Estimates, from a fitted model

# ML-estimated bandgap [electron volts]
K2 O3 S2 | 3.81
V0.8W0.2O2 | 0.70
Ba<sub>0.49</sub>Sr<sub>0.51</sub>Si<sub>2</sub> [Pnma] | 1.33
Sr<sub>2.25</sub>Ba<sub>0.75</sub>PN | 1.33
Bi1 Eu1 Fe2 O6 | 1.89
CsZr<sub>0.3</sub>W<sub>1.7</sub>O<sub>6</sub> | 3.45
Ca1 Co1 O1 Se1 | 1.76
In<sub>0.3</sub>Ga<sub>0.7</sub>Ag<sub>1.75</sub>Sb<sub>5.75</sub>S<sub>11</sub> | 1.51
La<sub>0.94</sub>Y<sub>0.06</sub>NaS<sub>2</sub> | 3.46
Cd3 O1 Te2 | 1.00
BaMn<sub>0.6</sub>Pd<sub>0.4</sub>S<sub>2</sub> | 1.43
Eu1 La1 Se3 | 1.14
NaGd<sub>0.9</sub>Sb<sub>0.1</sub>S<sub>2</sub> | 3.03
Cr3 O26 Pb3 V5 W3 | 1.61
Ba1 Bi1 La1 S4 | 1.65
EuAl3Bi3.84Sb0.16Se12 | 0.97
Ga<sub>0.8</sub>Hg<sub>0.1</sub>Sb<sub>0.9</sub>Te<sub>0.2</sub> | 0.62
PtP0.95Ta0.05S | 1.10
As1 Ho1 S1 Se2 | 1.26
N1 O1 Sb1 | 2.59
Ba4 Na1 O12 P3 | 6.73
Zn0.6Hg0.4Se | 1.00
Cl19 Ga4 I1 Pt2 | 2.43
Cu2 Eu1 Ge1 O4 [Ama2] | 2.19
Ba1 Ni2 O3 | 1.97
BaLi<sub>1.17</sub>Ag<sub>0.83</sub>PbS<sub>4</sub> | 1.50
Sb<sub>0.14</sub>InP<sub>0.86</sub> | 1.01
Cu3 Dy2 Rb1 S5 | 2.13
Al<sub>0.1</sub>Ga<sub>1.9</sub>CuS<sub>3.5</sub> | 2.45
Dy4 S4 Se3 | 1.57
Ni3Bi4Pb3O15 | 1.52
Hf1 Te4 Tl4 | 0.91